These calculated values have been blurred a little, so none is exact

zinc-blende GaAs, Ga on As's site next to N on As's site by approximate HSE06 → binding energy (positive if they attract) (between neutral defects) -0.02 eV
zinc-blende InP, complex of beryllium on the indium site and beryllium on the indium site by approximate HSE06 → pair binding energy for a Fermi level at the conduction band's bottom -0.4 eV